Compound & Symmetry & Theory & Distance to the next valence band [eV] \\
\hline
C6H15N3SP2 & P-3 & ML-r2SCAN+rVV10 & 0.01 \\
CaMg4Br10 & I4/m & ML-r2SCAN+rVV10 & 0.00 \\
Sr3Ca3As4P2 & P-62m & ML-r2SCAN+rVV10 & 0.00 \\
MoP2H15C13IO7 & P21/m & ML-r2SCAN+rVV10 & 0.01 \\
VLiGeO5 & C2/c & ML-DFT-r2SCAN & 0.13 \\
InNaBr2F & P2_1/m & ML-r2SCAN+rVV10 & 0.19 \\
Mg(NH2)2 & I41/amd & ML-DFT-r2SCAN & 0.00 \\
ZnSnO3 (zinc metastannate) & R-3 & ML-DFT-r2SCAN & 0.00 \\
CLi5N5S & Fdd2 & ML-r2SCAN+rVV10 & 0.00 \\
La3Sr2Sb3O14 & R-3m & ML-DFT-r2SCAN & 0.01 \\
AuDyBaTe2Se & Cmcm & ML-r2SCAN+rVV10 & 0.07 \\
In2GaTaO7 & Imma & ML-DFT-r2SCAN & 0.03 \\
BaSnHgAu2Se3S3 & P-1 & ML-r2SCAN+rVV10 & 0.26 \\
H3OBr & P6_3/mmc & ML-r2SCAN+rVV10 & 0.01 \\
Ta2Te2O11 & Imm2 & ML-DFT-r2SCAN & 0.05 \\
Ac2C4N3Cl5 & I4/mmm & ML-r2SCAN+rVV10 & 0.00 \\
C6H12N2O7Zn & P2_1/c & ML-r2SCAN+rVV10 & 0.00 \\
C6H16Cl2N2Pd & Cc & ML-r2SCAN+rVV10 & 0.00 \\
ZrBeS3 & Pnma & ML-DFT-r2SCAN & 0.00 \\
Ba6Nb2O11 & P1 & ML-DFT-r2SCAN & 0.00 \\
Li13Sr2H9O3F6 & P1 & ML-r2SCAN+rVV10 & 0.09 \\
RhLiSiS4 & Imma & ML-DFT-r2SCAN & 0.01 \\
Pt2TiS6 & R-3m & ML-DFT-r2SCAN & 0.04 \\
CaFr2SiH8 & P-1 & ML-DFT-r2SCAN & 0.32 \\